Estimated by a model fitted to DFT

ZrO2 (space group P21/c), Sn in interstitial configuration with charge +2, monoclinic | ML-r2SCAN | kinetic barrier to long-range diffusion 2.4 eV
TiO2 (space group I41/amd), Cl on interstitial sites with charge +3, anatase | ML-predicted HSE06 | rate-limiting migration barrier 1.53 eV
Ge, diffusing Ni interstitials with charge +1, diamond-cubic | surrogate r2SCAN | diffusion barrier 0.13 eV
SiO2 (space group P3221), As on the O site paired with a O vacancy in the -1 charge state, α-quartz | ML-predicted r2SCAN | migration barrier 4.66 eV
β-Si3N4, Ge_i in charge state +4 | ML-predicted HSE06 | migration energy 0.43 eV
GaP (space group F-43m), interstitial Zr, q = +1, zinc-blende | ML-predicted r2SCAN | rate-limiting migration barrier 1.78 eV
MgO (space group Fm-3m), As_O-V_O pair with charge +1, rock-salt | ML-r2SCAN | long-range migration barrier 2.98 eV
Sc2O3, Fe in interstitial configuration, q = +2, bixbyite | ML-estimated r2SCAN | hopping barrier for long-range diffusion 1.39 eV
θ-Al2O3, interstitial Mn atoms with charge +4 | ML-predicted r2SCAN | migration barrier 1.6 eV
SiC, substitutional Re on the Si sublattice diffusing with a Si vacancy carrying total charge -2, 4H | ML-r2SCAN | migration barrier 3.44 eV
BAs (space group F-43m), Si on interstitial sites with charge +2, zinc-blende | ML-estimated HSE06 | migration energy 1.64 eV
Si2N2O (space group Cmc21), Cu interstitial with charge +2, orthorhombic | ML-predicted r2SCAN | kinetic barrier to long-range diffusion 0.43 eV
zinc-blende GaSb, Ti_Ga–V_Ga complex with charge +1 | ML-r2SCAN | rate-limiting migration barrier 1.81 eV
ZnSe, W(i)^0, zinc-blende | ML-estimated r2SCAN | energy barrier for diffusion (excluding formation) 1.03 eV
CdTe (space group F-43m), germanium hopping via vacancies, zinc-blende, on Cd's site, paired with a vacancy of Cd, charge -2 | estimated HSE06 | energy barrier for diffusion (excluding formation) 1.56 eV
Ga2O3, Li_Ga + V_Ga complex carrying total charge -5, β-phase | ML-estimated r2SCAN | migration energy 1.68 eV
ZnTe (space group F-43m), Ta hopping via vacancies, zinc-blende, on Zn's site, paired with a vacancy of Zn, charge -2 | ML-estimated r2SCAN | migration barrier 1.6 eV
ZrSiO4 (space group I41/amd), S migration by the vacancy mechanism, zircon-type, on O's site, paired with a vacancy of O, charge +2 | ML-predicted HSE06 | migration enthalpy 2.36 eV
WS2, diffusing Br interstitials [+1], bulk 2H | surrogate r2SCAN | migration barrier 0.61 eV
C (space group Fd-3m), I migration by the interstitial mechanism, diamond-cubic, charge 0 | surrogate HSE06 | migration barrier 4.39 eV
TaC (space group Fm-3m), substitutional Mg on the C sublattice diffusing with a C vacancy, rock-salt | ML-predicted r2SCAN | migration barrier 4.14 eV
CaF2 (space group Fm-3m), barium hopping via vacancies, fluorite-type, on Ca's site, paired with a vacancy of Ca, charge -2 | ML-estimated r2SCAN | migration barrier 2.66 eV
Y3Al5O12 (space group Ia-3d), migration of interstitial Ni, garnet, charge +1 | ML-r2SCAN | migration barrier 0.5 eV